Machine-learning estimates for possibly hypothetical materials.

With ML-hybrid DFT (HSE06), we obtain for Mg2PbSiAs4 [I-4] a predicted band gap of 1.15 eV.
With ML-DFT (r2SCAN), we obtain for Ba2ScZn6FeAg6 [Amm2] a bulk modulus of 61 GPa.
Calculations on a (001)-oriented surface of Be6Sn2N [P4/mmm] with ML-DFT (r2SCAN) yield a surface energy of 0.42 J/m².
Calculations on amorphous In77La14Al9 oxynitride with 30% N with ML-r²SCAN+rVV10 (remark: a learned potential made the glass) yield a density of 6.48 g/cm³.